Estimates, from a fitted model

ML-estimated band gap [eV]:
Ba₃Bi(AsO₄)₃ = 3.57
GaN₀.₂As₀.₈ = 1.07
CsZr₀.₂₉W₁.₇₁O₆ (Fd3̄m, #227) = 3.46
La3Nb2BiW2O17 = 3.31
Na₃PSO₄ (P4/nmm, #129) = 4.80
Al₂Zn₂O₅ (Pbca, #61) = 5.00
La₄GaBiS₉ = 2.04
Al0.76Ga0.2As0.8P0.24 = 2.16